Crystal, Symmetry, Method, Result
CsLi₃V₈I₁₂O₅₂, #1, ML-r2SCAN, electronic contribution to the dielectric constant from r2SCAN 4.35
β-SrAl₂O₄, #182, ML-r2SCAN, ion-clamped dielectric constant 2.76